ML-r2SCAN with HSE06 band edges predicts that a magnesium self-interstitial (Mg(i)) in Mg4 Mn1 Se5 (C2/m, No. 12) (remark: further charges may be stable) has a (0/+) donor level above the valence band of 2.55 eV.

ML-r2SCAN+rVV10 with HSE06 band edges gives a substitutional chromium impurity at the tin site (Cr(Sn)) in Ag2 Cd1 Se4 Sn1 (Pc, No. 7) (remark: further charges may be stable) a (0/+) donor level above the valence band of 0.13 eV.

ML-HSE06 predicts that a bismuth self-interstitial (Bi(i)) in Bi1 K1 Na1 Tl1 (P4/nmm, No. 129) (remark: further charges may be stable) has a (0/+) donor level above the valence band of 0.36 eV.

ML-DD-RSH-CAM predicts that a substitutional fluorine impurity at the oxygen site (F(O)) in Ca2 O8 Se3 (P-1, No. 2) (remark: further charges may be stable) has a (0/+) donor level above the valence band of 3.64 eV.

ML-DD-RSH-CAM predicts that a sulfur self-interstitial (S(i)) in lanthanum oxysulfide (P6_3/mmc, No. 194) (remark: further charges may be stable) has a (0/+) donor level above the valence band of 1.18 eV.

ML-r2SCAN with HSE06 band edges predicts that interstitial H in Rb2PdF6 (Fm-3m) (remark: further charges may be stable) has a (0/+) donor level above the valence band of 2.32 eV.

ML-HSE06 predicts that a substitutional chromium impurity at the zinc site (Cr(Zn)) in ordered Cd0.8Zn0.2S (R3m, No. 160) (remark: further charges may be stable) has a (0/+) donor level above the valence band of 0.66 eV.

ML-HSE06 predicts that a selenium self-interstitial (Se(i)) in ordered TcSe1.5S0.5 (P3m1, No. 156) (remark: further charges may be stable) has a (0/+) donor level above the valence band of 0.25 eV.

ML-r2SCAN with HSE06 band edges predicts that a substitutional aluminum impurity at the zinc site (Al(Zn)) in ordered ZnTe0.125Se0.875 (F-43m, No. 216) (remark: further charges may be stable) has a (0/+) donor level above the valence band of 2.10 eV.

ML-r2SCAN with HSE06 band edges gives an arsenic monovacancy (V(As)) in ordered MgSnAs0.5P1.5 (C2, No. 5) (remark: further charges may be stable) a (0/+) donor level above the valence band of 0.66 eV.

ML-HSE06 gives a substitutional lanthanum impurity at the barium site (La(Ba)) in Ba2 O12 Pb1 Si4 Sn1 (C2, No. 5) (remark: further charges may be stable) a (0/+) donor level above the valence band of 3.61 eV.

ML-HSE06 predicts that an oxygen monovacancy (V(O)) in magnesium tungsten oxide (C2/m, No. 12) (remark: further charges may be stable) has a (0/+) donor level above the valence band of 3.50 eV.